ML estimates for real and hypothetical materials (not first-principles results):

When CaGa2Te4 [I-4] is calculated with ML-r2SCAN+rVV10 and r2SCAN, the polaron binding energy Ep (holes) is 21.6 meV.
We ran ML-r2SCAN+rVV10 and r2SCAN on orthorhombic RbDySiS4 [#19] and found that its polaron binding energy Ep (holes) is 110 meV.
We ran ML-DFT-r2SCAN on monoclinic actinium lanthanum tantalum oxide Ac2LaTaO7 [#8] and found that its polaron binding energy Ep (holes) is 299 meV.
We ran ML-r2SCAN+rVV10 and r2SCAN on trigonal yttrium scandium bismuth telluride Y2Sc3BiTe9 [#164] and found that its polaron binding energy Ep (holes) is 18.8 meV.
When triclinic Be2InSiAgS5 [#1] is calculated with ML-r2SCAN+rVV10 and r2SCAN, the polaron binding energy Ep (holes) is 52 meV.
We ran ML-r2SCAN+rVV10 and r2SCAN on monoclinic Fr6Na9Fe3Sb6As2 [#4] and found that its polaron binding energy Ep (holes) is 34 meV.
We ran ML-r2SCAN+rVV10 and r2SCAN on tetragonal dysprosium thallium telluride DyTlTe2 [#113] and found that its polaron binding energy Ep (holes) is 13.5 meV.
We ran ML-r2SCAN+rVV10 and r2SCAN on Rb3Bi2Cl9 [P-3m1] and found that its polaron binding energy Ep (holes) is 135 meV.
We ran ML-r2SCAN+rVV10 and r2SCAN on orthorhombic ordered CaTe0.25S0.75 [#65] and found that its polaron binding energy Ep (holes) is 68 meV.
We ran ML-DFT-r2SCAN on Ca4Be2Al2GaP3N12 [P-1] and found that its polaron binding energy Ep (holes) is 213 meV.
We ran ML-r2SCAN+rVV10 and r2SCAN on monoclinic mercury hafnium oxide Hg2HfO4 [#15] and found that its polaron binding energy Ep (holes) is 147 meV.
When BaDy2PdO5 [P4/mbm] is calculated with ML-DFT-r2SCAN, the polaron binding energy Ep (holes) is 241 meV.
We ran ML-DFT-r2SCAN on CoSiPd2O5 [Fddd] and found that its polaron binding energy Ep (holes) is 99 meV.
When rhombohedral lutetium scandium telluride LuScTe3 [#160] is calculated with ML-r2SCAN+rVV10 and r2SCAN, the polaron binding energy Ep (holes) is 17.5 meV.
We ran ML-DFT-r2SCAN on monoclinic Ra2Sr6Ti5PtO20 [#10] and found that its polaron binding energy Ep (holes) is 303 meV.
When orthorhombic BaSiN2 [#64] is calculated with ML-DFT-r2SCAN, the polaron binding energy Ep (holes) is 142 meV.